Neural-network predictions for known or invented materials.

We ran ML-r²SCAN on a neutral Sn vacancy in CeSnAgIn (space group F-43m) (Sn-rich) and found that its defect formation enthalpy ΔHf is 1.4 eV.
We ran ML-r²SCAN+rVV10 on a neutral S vacancy defect (Vac_S) in trigonal K₂SnP₂S₆ (space group P-3, no. 147) (sulfur-rich environment) and found that its defect formation enthalpy ΔHf is 1.3 eV.
We ran ML-r²SCAN on a neutral Cd vacancy defect (Vac_Cd) in trigonal BaCd₂As₂ (space group P-3m1, no. 164) (cadmium-rich environment) and found that its defect formation enthalpy ΔHf is 1.9 eV.
When a neutral Te vacancy defect (Vac_Te) in rhombohedral CuGeSbTe (space group R-3m, no. 166) (tellurium-rich environment) is calculated with ML-r²SCAN+rVV10, the defect formation enthalpy ΔHf is 1.7 eV.